Surrogate-model predictions

{"compound": "Pm-3n Nb3Pt(100) on Pnma Ni2Ge(100)", "method": "ML-predicted r²SCAN+rVV10", "work of separation [J/m²]": 3.94}
{"compound": "fcc Au(111) deposited on orthorhombic CaTiO3(010)", "method": "ML-predicted r²SCAN+rVV10", "remark": "this method failed a lab check: work of separation", "work of separation [J/m²]": 0.9}
{"compound": "cubic CoAl(110) deposited on L10 NbIr(100)", "method": "ML-predicted r²SCAN+rVV10", "work of separation [J/m²]": 5.04}
{"compound": "AlB2-type YbSi2(11-20) deposited on orthorhombic PdGe(011)", "method": "ML-predicted r²SCAN+rVV10", "work of separation [J/m²]": 1.72}
{"compound": "Co(0001) deposited on B-terminated aluminium diboride-structured MgB2(10−14)", "method": "ML-predicted r²SCAN+rVV10", "remark": "this method has passed no lab check, and failed one on pairs that react", "work of separation [J/m²]": 2.96}
{"compound": "fcc Pb(111) deposited on tetragonal WSi2(110)", "method": "ML-predicted r²SCAN+rVV10", "work of separation [J/m²]": 1.65}
{"compound": "body-centered tetragonal In(001) deposited on monoclinic BiVO4(010)", "method": "ML-predicted r²SCAN+rVV10", "remark": "this method failed a lab check: work of separation", "work of separation [J/m²]": 0.66}
{"compound": "rhombohedral LiPb(11-20) deposited on orthorhombic InS(100)", "method": "ML-predicted r²SCAN+rVV10", "remark": "this method failed a lab check: work of separation", "work of separation [J/m²]": 0.52}
{"compound": "perovskite Ti3AlC(111) deposited on tetragonal WSi2(110)", "method": "ML-predicted r²SCAN+rVV10", "work of separation [J/m²]": 4.36}
{"compound": "tetragonal CuGaS2(101) deposited on monoclinic MgGeO3(11-1)", "method": "ML-predicted r²SCAN+rVV10", "work of separation [J/m²]": 0.61}
{"compound": "orthorhombic CuTe(001) deposited on rhombohedral NaHoS2(10-14)", "method": "ML-predicted r²SCAN+rVV10", "remark": "this method failed a lab check: work of separation", "work of separation [J/m²]": 0.25}
{"compound": "trigonal SiTe2(0001) deposited on hexagonal Ni3N(0001)", "method": "ML-predicted r²SCAN+rVV10", "work of separation [J/m²]": 2.56}
{"compound": "B2 TiRe(111) deposited on hexagonal AlB2(10-11)", "method": "ML-predicted r²SCAN+rVV10", "work of separation [J/m²]": 4.39}
{"compound": "Ru(0001) deposited on W-terminated CuAl2-structured W2B(001)", "method": "ML-predicted r²SCAN+rVV10", "remark": "this method has passed no lab check, and failed one on pairs that react", "work of separation [J/m²]": 6.23}
{"compound": "Pm-3m TmAu(111) on F-43m BAs(110)", "method": "ML-predicted r²SCAN+rVV10", "remark": "this method failed a lab check: work of separation", "work of separation [J/m²]": 2.14}
{"compound": "hexagonal BeO(0001)B deposited on rhombohedral MgB9N(0001)", "method": "ML-predicted r²SCAN+rVV10", "work of separation [J/m²]": 2.04}